Crystal & Symmetry & Theory & Estimated band gap [eV] \\
\hline
Fe2Rh2Pt & I4/mmm & ML-PBEsol & 0.00 \\